ML-r²SCAN gives neutral V_Sc in orthorhombic ScAsSe (#62) (Sc-rich) a formation enthalpy of 5.85 eV. an ML model of a learned potential predicts that amorphous Ge14Sb19H67 has a specific mass of 4.29 g cm⁻³. ML-r²SCAN+rVV10 predicts that trigonal Rb3Mg2SnCl9 (#164) has a CBM effective mass of 0.72 m0. ML-r²SCAN+rVV10 gives the (100) surface of RbAg3ZrS4 (P-43m) a specific surface energy of 0.42 J/m^2. ML-RPBE gives a monoclinic Sr5Sc5Te12S4(001) slab (#4) a H adsorption energy (RPBE) of 0.14 eV. ML-r²SCAN gives crystalline Ir3Sn on amorphous Al2O3 (remark: a learned potential made the glass) a rigid work of separation of 1.03 J/m^2. ML-r²SCAN gives an orthorhombic SmScS3(111) slab (#73) (remark: 4f levels left out) an ionization energy of 6.03 eV. ML-r²SCAN+rVV10 predicts that 1L PtTe2 supported on Re(10-10) has an unrelaxed W_sep of 2.49 J/m^2.